The accepted ML-estimated melting point of Cu2O6TlV is 1121 K.